Machine-learning estimates, not calculations

ML-estimated r2SCAN+rVV10 gives a TiN (100)/TaS3 (10-1) junction a work of separation of 0.77 J/m^2.